Approximate values: calculated results with some random noise added.

For Pm-3n Mo3Ge(111) on P-3m1 Pd3P2S8(0001) (remark: this method failed a lab check: a barrier's change between two metals on one substrate), the Schottky barrier to the valence band expected from approximate r2SCAN+rVV10 with HSE06 band edges is about 1.3 eV.
For Mn(i) migration in trigonal La2O3 (P-3m1, no. 164, hexagonal, 2+ charge state, unpaired electrons: 5) (remark: The lowest form's or the saddle's largest moves, in the smaller cell and then in HSE06, add up to over 0.8 Å, so HSE06's value is less sure), the approximate r2SCAN migration energy for two-dimensional diffusion in the (0 0 1) plane is about 0.43 eV.
Method: approximate r2SCAN+rVV10; property: ideal work of separation; structure: Pnma CuSbS2(001) on I4mm Pb2ZrTiO6(110) [perovskite (100)]; value: 0.93 J/m².
In the approximate r2SCAN+rVV10 with HSE06 band edges description of WSeS/In2Se3-oct bilayer (remark: this method failed a lab check: barrier for holes), the valence band offset of In2Se3-oct with respect to WSeS is -0.38 eV.
If approximate r2SCAN is used for a crystalline Nb3ZrN4/a-ZrO2 gate stack, interfacial oxygen 4.5 nm⁻² (remark: a learned potential made the glass), the resulting unrelaxed W_sep is 4.87 J/m².
If you need the binding energy for n-type limit, E_F = E_c (positive means attraction) for In replacing Cd next to Na replacing Cd (In(Cd)–Na(Cd)) in CdTe, approximate HSE06 gives about 0.61 eV.
Result for orthorhombic GeS(001)/cubic Si(100), approximate r2SCAN+rVV10 with HSE06 band edges level, valence band offset of GeS with respect to Si: about -0.07 eV.
If approximate HSE06 is used for In replacing Ga next to Te replacing As (In(Ga)–Te(As)) in GaAs, the resulting binding energy for neutral pair from neutral constituents (positive means attraction) is 0.3 eV.
The value we adopt for the approximate r2SCAN (1+/2-) transition level above the valence band of C on O's site next to Zr on Hf's site in HfO2 (Pca21) is about 2.3 eV.
Here the binding energy for La(Zr)^{1+} + Nb(Zr)^{1+} → (La(Zr)–Nb(Zr))^{2+} (positive means attraction) for La replacing Zr next to Nb replacing Zr (La(Zr)–Nb(Zr)) in monoclinic ZrO2 (remark: the host may rearrange around La_Zr–Nb_Zr(+2); the host may rearrange around La_Zr(+1)) is given by approximate PBE0 as 0.16 eV.
Density functional theory with approximate HSE06 + spin-orbit coupling puts the valence band offset of MgS0.75Te0.25 with respect to Hg0.0625Cd0.9375S for MgS0.75Te0.25/Hg0.0625Cd0.9375S on InP(001) at 0.28 eV.
Method: approximate r2SCAN; property: three-dimensional migration energy; structure: Mn(i) migration in ZnSe (2+ charge state, unpaired electrons: 5); value: 0.40 eV.
The approximate r2SCAN result for the metastable (2-/3-) triple acceptor level above the valence band of P replacing Si (P(Si)) in β-Si3N4 (P6_3/m, no. 176) (remark: some electrons of P_Si(-3) may be the host's own) is about 3.96 eV.
At the approximate HSE06 level, the change in the band discontinuities ΔE_v and ΔE_c (In0.5Al0.5P minus In0.5Ga0.5P) for H_i at the In0.5Al0.5P/In0.5Ga0.5P(001) heterointerface (1.55×10¹⁴ cm⁻²) is about 0.0 eV.
What does approximate r2SCAN give for the migration energy barrier along the [0 0 1] direction of H migration by the interstitial mechanism in SnO2 (P42/mnm, rutile, charge +1)? 0.77 eV.
For a system consisting of Al replacing Y next to Ca replacing Y (Al(Y)–Ca(Y)) in cubic Y2O3 (Ia-3, no. 206), the approximate HSE06 (0/1-) acceptor level above the valence band is 0.89 eV.
For the valence band offset of ZnS with respect to GaP for cubic ZnS(110)/cubic GaP(110), the approximate r2SCAN+rVV10 with HSE06 band edges value is -1.0 eV.
